Surrogate-model predictions

{"formula": "Fm-3m ScAs(100) on R-3m Bi(0001)", "xc": "ML-estimated r2SCAN+rVV10", "work of separation [J/m²]": 0.54}
{"formula": "cubic AlAs(110)/cubic TiNiSn(110) junction", "xc": "ML-estimated r2SCAN+rVV10", "work of separation [J/m²]": 2.49}
{"formula": "cuprite Cu2O(110)/C-type Gd2O3(110) junction", "xc": "ML-estimated r2SCAN+rVV10", "work of separation [J/m²]": 1.8}
{"formula": "tetragonal WSi2(110)/cubic ScAl3(110) junction", "xc": "ML-estimated r2SCAN+rVV10", "work of separation [J/m²]": 3}
{"formula": "Fe2P-type Pd2Si(0001)/hexagonal K3P(0001) junction", "xc": "ML-estimated r2SCAN+rVV10", "remark": "this method failed a lab check: work of separation", "work of separation [J/m²]": 0.78}
{"formula": "α-Ta(110)/cubic V3Sn(100) junction", "xc": "ML-estimated r2SCAN+rVV10", "work of separation [J/m²]": 4.19}
{"formula": "hexagonal Pm(0001)/cubic Mo3Ga(111) junction", "xc": "ML-estimated r2SCAN+rVV10", "work of separation [J/m²]": 3.47}
{"formula": "orthorhombic TiGe2(111)/bct In(101) junction", "xc": "ML-estimated r2SCAN+rVV10", "work of separation [J/m²]": 1.08}
{"formula": "orthorhombic CrB(021)/cubic ZnGa2O4(111) junction", "xc": "ML-estimated r2SCAN+rVV10", "remark": "this method failed a lab check: work of separation", "work of separation [J/m²]": 3.1}
{"formula": "cubic Xe(111)/rhombohedral Bi2GeTe4(0001) junction", "xc": "ML-estimated r2SCAN+rVV10", "work of separation [J/m²]": 0.18}
{"formula": "tetragonal CrO2(110)/orthorhombic LaOS(201) junction", "xc": "ML-estimated r2SCAN+rVV10", "remark": "this method failed a lab check: work of separation", "work of separation [J/m²]": 1.27}
{"formula": "hexagonal Pr(0001)/cubic Pd3Sn(111) junction", "xc": "ML-estimated r2SCAN+rVV10", "work of separation [J/m²]": 2.94}
{"formula": "P-421c Pd4S(001) on Pm-3m HoHg(100)", "xc": "ML-estimated r2SCAN+rVV10", "work of separation [J/m²]": 4.44}
{"formula": "cubic SrSe(100)/trigonal Te(10-10) junction", "xc": "ML-estimated r2SCAN+rVV10", "work of separation [J/m²]": 0.35}
{"formula": "lorándite TlAsS2(001)/sulvanite-type Cu3TaTe4(100) junction", "xc": "ML-estimated r2SCAN+rVV10", "work of separation [J/m²]": 0.65}
{"formula": "tetragonal TiAlN2(001) [rock salt (100)]/hexagonal Pt2Ge(10-11) junction", "xc": "ML-estimated r2SCAN+rVV10", "work of separation [J/m²]": 2.6}
{"formula": "tetragonal Zr5Te4(100)/cubic TiRu(110) junction", "xc": "ML-estimated r2SCAN+rVV10", "work of separation [J/m²]": 1.91}
{"formula": "tetragonal Ta2B(211)/rhombohedral AgScO2(11-20) junction", "xc": "ML-estimated r2SCAN+rVV10", "remark": "this method failed a lab check: work of separation", "work of separation [J/m²]": 2.63}
{"formula": "L12-ordered CuAu3(110)/tetragonal AgLaOS(001) junction", "xc": "ML-estimated r2SCAN+rVV10", "remark": "this method failed a lab check: work of separation", "work of separation [J/m²]": 1.87}
{"formula": "trigonal Ti2O(10-10)/fcc Cu(100) junction", "xc": "ML-estimated r2SCAN+rVV10", "work of separation [J/m²]": 4.04}
{"formula": "cubic La(100)/H-phase Ti2AlN(0001) junction", "xc": "ML-estimated r2SCAN+rVV10", "work of separation [J/m²]": 2.65}
{"formula": "tetragonal V3B2(201)/MAX-phase Zr2InN(0001) junction", "xc": "ML-estimated r2SCAN+rVV10", "work of separation [J/m²]": 4.38}
{"formula": "monoclinic CoGe(001)/orthorhombic SrHfO3(010) junction", "xc": "ML-estimated r2SCAN+rVV10", "remark": "this method failed a lab check: work of separation", "work of separation [J/m²]": 1.78}
{"formula": "orthorhombic PtGe(001)/cubic antiperovskite K3OI(100) junction", "xc": "ML-estimated r2SCAN+rVV10", "remark": "this method failed a lab check: work of separation", "work of separation [J/m²]": 1.63}
{"formula": "B2 PrHg(110)/hexagonal Ti2InN(0001) junction", "xc": "ML-estimated r2SCAN+rVV10", "work of separation [J/m²]": 2.71}
{"formula": "tetragonal Y2BiO2(001)/monoclinic NdS2(010) junction", "xc": "ML-estimated r2SCAN+rVV10", "remark": "this method failed a lab check: work of separation", "work of separation [J/m²]": 2.36}
{"formula": "cubic PdCu3(110)/tetragonal MnPd(001) junction", "xc": "ML-estimated r2SCAN+rVV10", "work of separation [J/m²]": 3.29}
{"formula": "R-3m PtCoO2(0001) on Pca21 ZrO2(100)", "xc": "ML-estimated r2SCAN+rVV10", "remark": "this method failed a lab check: work of separation", "work of separation [J/m²]": 2.84}
{"formula": "La(111)/S-terminated 211 MAX-type Ti2SC(0001)", "xc": "ML-estimated r2SCAN+rVV10", "remark": "this method has passed no lab check, and failed one on pairs that react", "work of separation [J/m²]": 2.85}
{"formula": "Be(0001)/Nb-terminated 211 MAX-type Nb2AlC(0001)", "xc": "ML-estimated r2SCAN+rVV10", "remark": "this method has passed no lab check, and failed one on pairs that react", "work of separation [J/m²]": 4.56}
{"formula": "tetragonal Zr5Te4(100)/CaF2-type NiSi2(110) junction", "xc": "ML-estimated r2SCAN+rVV10", "work of separation [J/m²]": 1.16}
{"formula": "orthorhombic K2PtS2(001)/tetragonal CdSnAs2(110) junction", "xc": "ML-estimated r2SCAN+rVV10", "work of separation [J/m²]": 0.28}